Compound & Space group & Theory & Elastic constant (C33) [GPa] \\
\hline
Ca2CoNiSb4 & Amm2 & ML-r²SCAN & 103 \\
Ce6 Ni4 Rh2 Zn3 & P2/m, no. 10 & ML-r²SCAN & 106 \\
Hf1 Zn9 Zr2 & R-3m, no. 166 & ML-r²SCAN & 207 \\
C14 Ga3 In3 Sc3 V19 & P-6m2, no. 187 & ML-r²SCAN & 297 \\
N6 Sn6 Ti1 Zr20 & Fmmm, no. 69 & ML-r²SCAN & 250 \\
Gd2 Hf1 O5 & Pnma, no. 62 & ML-r²SCAN & 223 \\
Se4 Ti1 Zr2 & C2/m, no. 12 & ML-r²SCAN & 131 \\
Ba6 Pd8 Pt16 Sr3 Y3 & P6_3mc, no. 186 & ML-r²SCAN & 171 \\